# Machine-learning estimates (not first-principles results)

Calculations on hydrogen in an interstitial position (H$_{i}$) in α-W$_2$HfO$_8$ with ML-r2SCAN with HSE06 band edges (remark: further charges may be stable) yield a (0/−) defect level above the top of the valence band of 4.62 eV.
Calculations on a-Ag$_{42}$Sb$_{19}$Te$_{39}$ (at.%) with ML-r2SCAN with HSE06's shift (remark: a learned potential made the glass; this method failed a lab check) yield an estimated optical band gap (Tauc) of 0.68 eV.
With ML-r2SCAN and r2SCAN+rVV10, we obtain for AlPS$_4$ [C2/c, No. 15] a low-frequency dielectric constant of 5.22.
Calculations on the IrSi/GaAs (110) interface with ML-r²SCAN yield an interfacial energy per unit area (γ$_{int}$) of 1.35 J m-2.
Calculations on the (001) surface of Ag6Sb4Te5S [Pm] with ML-r²SCAN yield a fluorine adsorption energy calculated with the r²SCAN functional of 0.13 eV.
Calculations on bromine hopping between interstitial positions in SnBr$_2$ [Pnma, No. 62] (ion charge: -1, path: the easiest) with ML-r2SCAN+rVV10 on a learned potential's paths yield an activation energy for migration of 0.12 eV.
With ML-r²SCAN, we obtain for fluorite-type PdH$_2$(331) surface a work function Φ of 5.06 eV.
With ML-r2SCAN+rVV10, we obtain for a Sn (100) coating on Mo$_2$C (110) (ζ-Fe2N type) (remark: this method failed a lab check) an ideal work of separation (W$_{sep}$) of 2.80 J m-2.
With ML-r2SCAN on a learned potential's paths, we obtain for V$_{Ca}$ migration in Ru$_2$CaO$_6$ [P$\bar{3}$1m, No. 162] (ion charge: 2, path: the easiest) an activation energy for migration of 2.15 eV.
With ML-r2SCAN+rVV10, we obtain for Cmcm ZrTe5(010) on Cmcm ZrSi2(021) (remark: this method failed a lab check) a separation work of 0.53 J m-2.
Calculations on monolayer ZrNCl on ZrC(100) with ML-r2SCAN+rVV10 yield a W$_{ad}$ (unrelaxed) of 0.52 J m-2.
With ML-HSE06, we obtain for NiLiTe$_2$O$_8$(01$\bar{1}$) surface [P$\bar{1}$, No. 2] (from the bulk band edges) an E$_{vac}$ − E$_{VBM}$ of 8.79 eV.
With ML-r2SCAN+U, we obtain for BaSr3Ru2O9 [P1] a hole mass of 14.1 m0.
Calculations on dilute-limit Si incorporation in Pt [Fm$\bar{3}$m, No. 225] with ML-r²SCAN yield an E$_{sol}$ relative to the pure solute element of -1.40 eV.
With ML-r2SCAN+rVV10 with HSE06 band edges, we obtain for a Rh (111) coating on MgO (001) (rock salt type) an n-type Schottky barrier of 3.89 eV.
With ML-r2SCAN+rVV10 with HSE06 band edges, we obtain for a Mg (0001) coating on BaF$_2$ (110) (fluorite type) an n-type Schottky barrier of 2.30 eV.
Calculations on a-TeO$_2$–Lu$_2$O$_3$ (68.4 mol% TeO$_2$, 31.6 mol% Lu$_2$O$_3$) with ML-r2SCAN with HSE06's shift (remark: a learned potential made the glass; this method failed a lab check) yield an estimated optical band gap (Tauc) of 3.81 eV.
Calculations on Mg$_3$GdCa$_2$ [Amm2, No. 38] with ML-r2SCAN+rVV10 yield a modulus of elasticity in shear of 16.5 GPa.
Calculations on SnCuMg [P6$_3$mc, No. 186] with ML-r²SCAN yield an average linear thermal expansion coefficient at room temperature of 18.4 ×10⁻⁶ K⁻¹.
Calculations on amorphous Mo72La28 oxide with ML-r2SCAN+rVV10 (remark: a learned potential made the glass) yield a Young's modulus (Y) of 47.3 GPa.
With ML-r²SCAN, we obtain for Cu$_3$IrMn$_3$Te [C2/m, No. 12] a bulk elastic modulus of 100 GPa.
Calculations on Mn$_6$GeB [Amm2, No. 38] with ML-r²SCAN yield a bulk elastic modulus of 99 GPa.
With ML-r2SCAN+rVV10, we obtain for ZnAsPb$_2$S$_3$O$_2$ [P$\bar{6}$2m, No. 189] (T = 300 K) a lattice thermal conductivity without isotope scattering of 0.90 W m-1 K-1.
Calculations on V$_4$HgTe$_8$ [F$\bar{4}$3m, No. 216] with ML-r2SCAN+rVV10 yield a ΔE$_f$ of -0.44 eV atom⁻¹.
Calculations on Zn8TeSe2S5 [P1] with ML-HSE06 yield an estimated band-gap energy of 2.74 eV.
With ML-r2SCAN+rVV10, we obtain for Ga$_3$Cd$_7$Sb$_3$S$_7$ [Pmm2, No. 25] a conduction-band effective mass of 0.118 m0.
With ML-HSE06 with spin–orbit coupling, we obtain for In0.875Ga0.125As0.125P0.875/In0.25Ga0.75As on InP(001) (remark: this method failed a lab check) a ΔE$_c$ (In$_{0.25}$Ga$_{0.75}$As relative to In$_{0.875}$Ga$_{0.125}$As$_{0.125}$P$_{0.875}$) of -0.21 eV.
Calculations on AgRb$_5$O$_2$Se [P4/mmm, No. 123] with ML-HSE06 yield an estimated band-gap energy of 2.35 eV.
Calculations on the (012) surface of RbInS3 [P21] with ML-r2SCAN+rVV10 yield an E$_{surf}$ of 0.35 J m-2.
With ML-r2SCAN+U, we obtain for Sb$_2$O$_5$ [P4$_2$/mbc, No. 135] an ion-clamped dielectric constant of 4.08.
Calculations on a Mn5Si3-type Ti$_5$Si$_3$ (10$\bar{1}$0)/B1 MgO (100) junction, lattice match 2 with ML-r2SCAN+rVV10 (remark: this method failed a lab check) yield a separation work of 1.22 J m-2.
Calculations on amorphous Ga69Al31 oxide with ML-r²SCAN (remark: a learned potential made the glass) yield a form. energy of -2.52 eV atom⁻¹.